Task: estimate the ML-DFT (r2SCAN) result for Ni2Li5Sc (Pbam).
Answer: permittivity at 633 nm (ε1) -7